A fitted model's guesses for real and hypothetical materials

## Ge6 Ir4 Mg1 (space group I-42m, #121)
ML-DFT (r2SCAN) results
estimated band gap: 0.00 eV

## La4 P2 Sb1 Se1 (space group P2/m, #10), (010) facet
an ML model of the study of adsorption in HSE06+D4 (starting from r2SCAN's structures) results
adsorption energy of S by HSE06+D4: -1.83 eV

## Cs1 Ga3 O9 Sc3 Ti1 Tl1 (space group P-1, #2)
ML-DFT (r2SCAN) results
hole mass: 1.36 m_e

## Be1 In2 Se4 (space group I-42m, #121)
ML-DFT (r2SCAN) results
remark: without LO-TO splitting
highest zone-center phonon frequency: 484 cm-1